These calculated values have been blurred a little, so none is exact

approximate hybrid DFT (HSE06) predicts that Ba on Hf's site next to Si on Hf's site in monoclinic HfO2 [P21/c] (remark: the host may rearrange around Ba_Hf–Si_Hf(0)) has a transition level above valence band (0/-2) of 2.01 eV.
approximate hybrid DFT (HSE06) gives substitutional Bi complexed with a Ni interstitial in silicon a binding energy (positive if they attract) (Bi_Si(+1) + Ni_i(0) → Bi_Si–Ni_i(+1)) of -0.19 eV.
approximate hybrid DFT (HSE06) gives a Si vacancy defect complexed with a H interstitial in 4H-silicon carbide [P6_3mc] (remark: v_Si–H_i can rearrange into a lower defect) a transition level below conduction band (-2/-3) of 0.42 eV.